Cd2Zr2AsP3 in C2, (201) surface, from the bulk band edges by ML-r2SCAN -> ionization potential (IP) 5.06 eV
PuCu2Tl2S4 in C2/m, neutral S vacancy, S-rich growth conditions by ML-r²SCANh -> defect formation energy 2.42 eV
Pb(111)/lithium niobate-type LiTaO3(11−20) stack by ML-r²SCAN+rVV10 (remark: this method failed a lab check) -> work of separation 0.40 J m-2
Zn2CaN2 in P2_1, N vacancy by ML-r²SCAN with HSE06 band edges (remark: further charges may be stable) -> charge-state transition level (0/+) referenced to the VBM 1.85 eV
non-crystalline Ge–Te–Se (39 at.% Ge, 29 at.% Te and 32 at.% Se) by ML-r²SCAN with HSE06's shift (remark: a learned potential made the glass; this method failed a lab check) -> estimated optical band gap Eg from the Tauc plot 0.74 eV
Fe3V3Li8O14 in C2/m by ML-r²SCAN+U -> me* 6.1 mₑ
MgLi2SiTe4 (110) in Pmn2_1 by ML-r²SCAN+rVV10 -> surface formation energy 0.31 J m-2
Nb6Sr9TeO27 in C2/c by ML-r²SCAN+rVV10 -> effective mass of a hole (m*h) 7.0 mₑ
AGSe (AgGaSe2) in I-42d, Th at the Ag position by ML-HSE06 (remark: further charges may be stable) -> charge-state transition level (0/+) referenced to the VBM 1.43 eV
tin sesquisulfide (Sn2S3) in Pnma, H interstitial by an ML model of the study of a defect (r²SCAN+rVV10, against HSE06's band edges) (remark: further charges may be stable) -> defect formation energy E_f (EF at midgap, most favorable chemical potentials) 1.06 eV
Ti2VSr2O8 in P4bm by ML-r²SCAN+U -> shear modulus 49 GPa
CoSiSnRh in P-4m2 by ML-r2SCAN -> average linear thermal expansivity at T = 300 K 11.0 ppm/°C
YRh2 on Ga2AsP(001) by ML-r²SCAN with HSE06 band edges (remark: this method failed a lab check) -> n-type Schottky barrier height 0.80 eV
monolayer WS2 channel with an amorphous Hf0.9Ga0.1O1.95 dielectric by ML-r²SCAN with hybrid band edges (remark: a learned potential made the glass; this method failed a lab check) -> CBO (Hf0.9Ga0.1O1.95 relative to WS2) 1.79 eV
Ta3NB5 in P-62c by ML-r2SCAN -> shear modulus 217 GPa
Ba4GeN4 in C2/c by ML-r2SCAN -> me* 0.64 mₑ
LaNdO4 in Cm, 300 K by ML-r2SCAN -> lattice thermal conductivity without isotope scattering 8.0 W/m·K
Sn(100)/antifluorite-type Na2O(111) stack by ML-r²SCAN+rVV10 with HSE06 band edges -> n-type Schottky barrier height 2.13 eV
PuCs2I2Br2 in P4_2/mnm by ML-HSE06 -> estimated Eg 0.65 eV
amorphous In52Al37Ag11 oxide by ML-r²SCAN+rVV10 (remark: a learned potential made the glass) -> energy of formation from the elements -2.23 eV atom⁻¹
WInF4 in C2/c by ML-r2SCAN -> me* 0.66 mₑ
In2ZnGeP4 (100) in I-42m by an ML model of the study of adsorption in HSE06 (starting from r²SCAN's structures) -> Ead of O using HSE06 0.04 eV
a-Al–P (69 at.% Al and 31 at.% P, 2.660 g/cc) by ML-r²SCAN+rVV10 (remark: a learned potential made the glass) -> energy of formation from the elements -0.21 eV atom⁻¹
amorphous Ti68H32 at 1.916 g/cm³ by ML-r²SCAN+rVV10 (remark: a learned potential made the glass) -> energy of formation from the elements -0.20 eV atom⁻¹